Rough figures, taken from calculations and perturbed at random

| Crystal | Symmetry | System | Method | Remark | Result |
|---|---|---|---|---|---|
| InGaZnO4 | P2/m | F at an O site paired with Si on the Ga site, an ordered alloy | approximate HSE06 | - | binding energy (positive if they attract) (F_O(+1) + Si_Ga(+1) → F_O–Si_Ga(+2)) -0.28 eV |
| Hf0.5Zr0.5O2 in hafnia's polar orthorhombic form, with Hf and Zr in alternate (001) planes | - | Y on Hf's site next to Y on Hf's site | approximate HSE06 | - | 0/-2 level below the conduction band minimum 5.14 eV |
| SiC | - | mobile interstitial S [+2], 4H, unpaired electrons: 2 | approximate r2SCAN | The search reached its limit of time before it had tried every likely hop, so a lower path is likelier than usual; In r2SCAN, with 0 unpaired electrons, a form that isn't compact lies up to 1.0 eV below the one that the barrier counts from; In r2SCAN, in the spin of this record, a form with the displaced host atom further from the guest, or the host further rearranged, lies up to 0.4 eV below the lowest compact form; If the spin changes on the way, to 0 unpaired electrons, the barrier in r2SCAN could be as low as 2.37 eV; If the spin changes on the way, to 0 unpaired electrons, the barrier in HSE06 could be as low as 2.30 eV | migration barrier (within the (0 0 1) plane) 2.94 eV |
| SiO2 | P3221 | interstitially diffusing Ge in charge state 0, α-quartz | approximate r2SCAN | r2SCAN's barrier changed by +0.38 eV from the smaller supercell to the larger, so it may not be converged in the cell's size; The lowest form's or the saddle's largest moves, in the smaller cell and then in HSE06, add up to over 0.8 Å, so HSE06's value is less sure | migration energy (along [0 0 1]) 1.17 eV |
| periclase (MgO) | - | gallium replacing a magnesium atom paired with a nitrogen atom occupying an oxygen site | approximate HSE06 | - | stabilization energy of the pair in Ga_Mg(+1) + N_O(-1) → Ga_Mg–N_O(0) 1.51 eV |
| ZB GaAs | - | single Te atom replacing As and Ga occupying one As site on neighbouring sites | approximate HSE06 | - | (+1/0) level measured from the valence band maximum 0.13 eV |
| HfO2 | Pca21 | Al on Hf's site next to Ta on Hf's site | approximate HSE06 | some electrons of Al_Hf–Ta_Hf(-3) may be the host's own | E_C − ε(-2/-3) 0.77 eV |
| bixbyite In2O3 | - | one C atom in place of a host O atom paired with substitutional Sn on the In site at nearest-neighbour distance | approximate HSE06 | - | +2/0 charge-state transition energy above the VBM 2.25 eV |
| beta-Si3N4 | P63/m | single O interstitial as a nearest neighbour of Mg at a site normally held by Si | approximate HSE06 | Mg_Si–O_i can rearrange into a lower defect | position of the -1/-2 level above the VBM 1.42 eV |
| Al2O3 | C2/m | migration of interstitial antimony, θ-phase, charge -1 | approximate r2SCAN | - | diffusion barrier (along [0 1 0]) 0.9 eV |
| quartz-type GeO2 | - | Mg in interstitial configuration, q = +2 | approximate r2SCAN | - | activation energy for migration (along [0 0 1]) 0.35 eV |
| TiC | - | Ti-site Ag with an adjacent Ti vacancy, rock-salt | approximate r2SCAN | The search reached its limit of time before it had tried every likely hop, so a lower path is likelier than usual; The C atoms round a vacancy of Ti can bond to each other in many ways, of which a search meets only some | migration barrier (in all three dimensions) 6.06 eV |
| anatase TiO2 | - | one Y atom in place of a host Ti atom as a nearest neighbour of Y substituting for Ti | approximate HSE06 | - | binding energy of the pair in charge state 0 0.19 eV |
| Y3Al5O12 | - | N_O + V_O complex carrying total charge +1, garnet | approximate r2SCAN | - | hopping barrier for long-range diffusion (in all three dimensions) 1.66 eV |
| h-BN | P63/mmc | C_B-O_N complex | approximate HSE06 | - | location of ε(+1/0) above the valence band edge 2.98 eV |
| La2O3 | P-3m1 | interstitial Li in charge state +1, hexagonal | approximate r2SCAN | The lowest form's or the saddle's largest moves, in the smaller cell and then in HSE06, add up to over 0.8 Å, so HSE06's value is less sure | migration energy (within the (0 0 1) plane) 0.33 eV |
| ZnTe | - | Cu substituting Zn and migrating via a Zn vacancy carrying total charge -3, zinc-blende | approximate HSE06 | The guest and the vacancy have formal charges of one sign, so they may repel, and be kept together only by the definition | rate-limiting migration barrier (in all three dimensions) 1.09 eV |
| CaF2 | Fm-3m | Br migration by the interstitial mechanism, fluorite-type, charge -1 | approximate HSE06 | - | long-range migration barrier (within the (1 1 1) plane) 0.25 eV |
| 2H-MoS2 | - | vacancy of Mo next to interstitial H | approximate HSE06 | v_Mo–H_i(-3) may not be converged | complex binding energy for total charge -3 2.2 eV |
| tetragonal SnO | - | vacant Sn site immediately neighbouring a vacancy left by a missing Sn atom | approximate HSE06 | the host may rearrange around v_Sn–v_Sn(-2) | neutral binding energy 0.63 eV |
| wurtzite GaN | - | Si on the Ga sublattice and a single As atom replacing N side by side | approximate HSE06 | - | binding energy (attraction positive) for As_N(0) + Si_Ga(+1) → As_N–Si_Ga(+1) 0.1 eV |
| beta-Ga2O3 | C2/m | nearest-neighbour pair of substitutional Be on the Ga site and S on the O sublattice | approximate HSE06 | S_O(+4) may not be converged; the host may rearrange around S_O(+4) | energy lowering upon pairing, Be_Ga(-1) + S_O(+4) → Be_Ga–S_O(+3) 2.62 eV |
| Cu2O | Pn-3m | one N atom in place of a host O atom immediately neighbouring a single H interstitial | approximate HSE06 | - | binding energy (positive if they attract) (N_O(-1) + H_i(+1) → N_O–H_i(0)) 2.04 eV |
| wurtzite AlN | - | complex of a S atom occupying a N site and Y on the Al site | approximate HSE06 | - | binding energy (positive if they attract) (S_N(+1) + Y_Al(0) → S_N–Y_Al(+1)) 0.08 eV |